Within an ML model of a learned potential, glassy Ge–Si–Se (34 at.% Ge, 14 at.% Si and 52 at.% Se) is found to have a density of 4.1 g/cm³.
Within ML-HSE06, on the structure from r²SCAN, LuWO$_3$N (No. 76) is found to have an electronic permittivity in HSE06 of 4.8.
Within ML-r2SCAN meta-GGA, filled beta-Mn-type Mo$_3$Pd$_2$N is found to have a plasma frequency of 1.3 eV.
C$_6$H$_7$BrN$_2$O$_2$ (No. 2) was studied in ML-r²SCAN+rVV10, where its electron effective mass equals 6 electron masses.
CaPbPd$_2$SnTe$_4$ (No. 22) was studied in ML-r²SCAN+rVV10, where its formation energy equals -0.6 eV per atom.
Silicon substituting for aluminum in aluminum nitride (No. 186) (growth conditions most conducive to defect formation) was studied in ML-r²SCAN with HSE06 band edges (remark: further charges may be stable), where its formation energy with Fermi level in mid gap equals -0.5 eV.
Within ML-r2SCAN meta-GGA, GdNiGe (No. 194) is found to have a predicted band gap of 0.0 eV.
potassium perchlorate (No. 141) was studied in ML-HSE06 hybrid DFT, where its predicted band gap equals 7.9 eV.
Within ML-r2SCAN meta-GGA, CaBi2Te2PbO8 (P312) is found to have a hole mass of 1.7 m_e.
Within ML-r2SCAN meta-GGA, amorphous Sb86Ta14 oxide (remark: a learned potential made the glass) is found to have a predicted gap with tail states of 2.5 eV.
TiTe$_2$(0001) on BaCu$_2$Se$_2$(001) was studied in ML-r²SCAN+rVV10 (remark: this method failed a lab check), where its work of separation equals 0.6 J/m².
In0.3125Ga0.6875As0.3125Sb0.6875/In0.6875Ga0.3125As on InAs(110) was studied in ML-HSE06 + SOC (remark: this method failed a lab check), where its electron barrier from the first layer into the second equals -0.6 eV.